Estimates, from a fitted model

Table. ML-estimated band gap [electron volts].
CuVN$_2$ 0.82
tetragonal GdNO (No. 129) 1.84
AlSb$_{0.9}$As$_{0.1}$ 1.61
Cs$_3$Sb$_{0.93}$Bi$_{1.07}$Br$_9$ 2.39
Cs$_{1.99}$K$_{0.01}$ZnSn$_3$Se$_8$ 2.07
Ag$_6$AsS$_5$Br 1.39
Y$_{1.8}$Yb$_{0.2}$O$_3$ 5.25
Ba$_2$MgP$_2$ 1.37
TmV$_{1.75}$P$_{0.25}$BiO$_8$ 2.70
Y0.92Sc0.08Cu3Te3 0.32
Li$_3$Ta$_2$O$_{11}$ 4.06
Mn$_{0.51}$Hg$_{0.49}$Ga$_2$Se$_4$ 2.08
In0.25Al0.75BiTeCl4 1.99
NaYSiSe$_4$ 2.70
CaEu$_6$TaPO$_{11}$ 1.58
Zn$_{0.79}$Hg$_{0.21}$Te 1.34